Machine-learning estimates, not calculations

ML-r2SCAN run on ZrO2 in P21/c, Zn in interstitial configuration carrying total charge +2, monoclinic finished: migration barrier = 2.16 eV
estimated HSE06 run on Si in Fd-3m, Cu migration by the vacancy mechanism, diamond-cubic, on Si's site, paired with a vacancy of Si, charge +1 finished: rate-limiting migration barrier = 1.1 eV
ML-predicted r2SCAN run on SrTiO3, F_O bound to a nearest-neighbour O vacancy, q = +1, tetragonal finished: hopping barrier for long-range diffusion = 1.59 eV
ML-HSE06 run on rhombohedral LaAlO3, H on interstitial sites [-1] finished: migration energy = 0.98 eV
surrogate HSE06 run on wurtzite GaN, substitutional magnesium on the gallium sublattice paired with a missing nitrogen atom finished: binding energy (positive if they attract) (between neutral defects) = 3.9 eV
surrogate HSE06 run on monoclinic HfO2, W_Hf-W_Hf complex (remark: shallow levels aren't counted) finished: ε(0/-1) measured down from the conduction band edge = 0.9 eV
surrogate HSE06 hybrid DFT run on β-gallium sesquioxide in C2/m, defect pair of vanadium at an interstitial site and a B substitutional on Ga (remark: shallow levels aren't counted) finished: transition level ε(2+/+) measured from the VBM = 3.22 eV
ML-HSE06 run on α-Al2O3, interstitial Cu next to interstitial Na finished: binding energy (positive if they attract) (Cu_i(+1) + Na_i(+1) → Cu_i–Na_i(+2)) = -0.14 eV